Approximate values from a learned model for materials that may not exist

SrGa2O4 (space group Fd-3m) was studied in ML-r²SCAN, where its r2SCAN gap without the coupling equals 3.10 eV.

Within ML-r²SCAN, Ra2GeSe2S2 (space group Pna21) is found to have a r2SCAN gap without the coupling of 2.49 eV.

Within ML-r²SCAN, Ac3Si3Br2O9F (space group Imm2) is found to have a r2SCAN gap without the coupling of 4.84 eV.

Within ML-r²SCAN, orthorhombic K6PdTe5 (space group Pnma) is found to have a r2SCAN gap without the coupling of 0.57 eV.

monoclinic Rb2Ag4Se3 (space group C2/m) was studied in ML-r²SCAN, where its r2SCAN gap without the coupling equals 0.28 eV.

double perovskite lanthanum zinc titanate was studied in ML-r²SCAN, where its r2SCAN gap without the coupling equals 3.44 eV.

Within ML-r²SCAN, Ba9Ca17VO27 (space group P3m1) is found to have a r2SCAN gap without the coupling of 1.07 eV.

C16H14Cl2V2O2 (space group P-1) was studied in ML-r²SCAN, where its r2SCAN gap without the coupling equals 2.14 eV.